Formula & Symmetry & Case & Theory & Remark & Result \\
\hline
tantalum arsenide (001) [I41md]/indium monoselenide (0001) [R3m] Schottky contact & - & - & ML-r2SCAN+rVV10 with HSE06 band edges & this method failed a lab check & electron Schottky barrier 0.6 eV \\
CuGaTe2 & I-42d & Mg on Cu's site & ML-r2SCAN with HSE06 band edges & further charges may be stable & transition level ε(+/0) measured from the VBM 1.4 eV \\
AgGaO2 & R-3m & - & ML-r2SCAN & - & total (electronic + ionic) dielectric constant 11 \\
hexagonal Al3InLa3Ge2 & P-62m, #189 & (10-10)-oriented surface & ML-r2SCAN & - & work function 2.7 eV \\
amorphous Si62P38 oxynitride with 39% N & - & - & ML-r2SCAN+rVV10 & a learned potential made the glass & formation energy relative to the pure elements -1.9 eV per atom \\
ditantalum silicide/H-terminated diamond (110) interface & - & - & ML-r2SCAN & - & energy per unit interface area 1.7 J m-2 \\
cubic TiGe64 & P-43m, #215 & (210)-oriented surface & ML-RPBE & - & ΔE_H (RPBE) -0.2 eV \\
strontium (111) on top of vanadium disilicide (0001) & - & - & ML-r2SCAN+rVV10 & this method failed a lab check & ideal work of separation 1.7 J m-2 \\
InBa/amorphous alumina stack & - & - & ML-r2SCAN & a learned potential made the glass & unrelaxed work of separation 1.7 J m-2 \\
rubidium sulfide (110) [Fm-3m]/strontium titanate (110) [Pm-3m] & - & - & ML-r2SCAN+rVV10 & this method failed a lab check & ideal work of separation 0.7 J m-2 \\
melt-quenched amorphous arsenic-antimony-tellurium-selenium (8 at.% As, 17 at.% Sb, 66 at.% Te and 9 at.% Se) & - & - & ML-r2SCAN+D3 & a learned potential made the glass & predicted bandgap without tail states 0.9 eV \\
monoclinic W2O5V & C2/c, #15 & (10-1)-oriented surface & ML-r2SCAN+U+rVV10 & - & VBM depth below vacuum 4.8 eV \\
palladium monosilicide/gallium phosphide (110) interface & - & - & ML-r2SCAN & - & energy per unit interface area 0.9 J m-2 \\
orthorhombic Nb2HfO7 & Ima2, #46 & (110)-oriented surface & ML-r2SCAN+rVV10 & - & VBM depth below vacuum 7.3 eV \\
sodium antimonate/K0.5Ag0.5SbO3 heterojunction (substrate: SrTiO3(001)) & - & - & an ML model of a dielectric-dependent hybrid + SOC & this method failed a lab check & barrier height for holes going from NaSbO3 to K0.5Ag0.5SbO3 -1.3 eV \\
monolayer PtS2 on Cu(111) & - & - & ML-r2SCAN+rVV10 with HSE06 band edges & this method failed a lab check & electron Schottky barrier 1.0 eV \\